tetragonal MgGa₂S₄ [I4̄2m, tetragonal], absolute temperature 300 K / ML-r²SCAN+rVV10 / isotopically pure κph 17 W/m·K
cubic ZrOTe [P2₁3, cubic], absolute temperature 300 K / ML-DFT-r2SCAN / isotopically pure κph 7 W/m·K
orthorhombic MnVAgS₂O₂ [Pnma, orthorhombic], absolute temperature 300 K / ML-r²SCAN+U+rVV10 / isotopically pure κph 1.3 W/m·K
ZrGeO3 [R-3] / ML-r²SCAN+rVV10 / directionally averaged lattice thermal conductivity κl at room temperature for a monoisotopic composition (Peierls–Boltzmann equation, r2SCAN) 7 W/m·K
trigonal Ba₂Mg₃Zn₄O₉ [P3, trigonal], absolute temperature 300 K / ML-DFT-r2SCAN / isotopically pure κph 2.6 W/m·K
monoclinic LaYTa₂F₁₆ [C2/c, monoclinic], absolute temperature 300 K / ML-r²SCAN+rVV10 / isotopically pure κph 1.0 W/m·K
CsTcBr3 [C2/m], at 300 K / ML-r²SCAN+U+rVV10 / isotopically pure κph 0.4 W/m·K
monoclinic Ca₂₀Te₂As₂S₁₅ [Cm, monoclinic], absolute temperature 300 K / ML-DFT-r2SCAN / isotopically pure κph 3.1 W/m·K
wurtz-stannite Li₂CdSnS₄ / ML-r²SCAN+rVV10 / directionally averaged lattice thermal conductivity κl at room temperature for a monoisotopic composition (Peierls–Boltzmann equation, r2SCAN) 5 W/m·K
LiMg2InS4 [I-42m], at 300 K / ML-DFT-r2SCAN / isotopically pure κph 12 W/m·K
tetragonal PrInCo₂AsC₂O₁₂ [P4₂nm, tetragonal], absolute temperature 300 K / ML-r²SCAN+U / isotopically pure κph 2.2 W/m·K
NiSiS3 [R-3], at 300 K / ML-r²SCAN+U / isotopically pure κph 14 W/m·K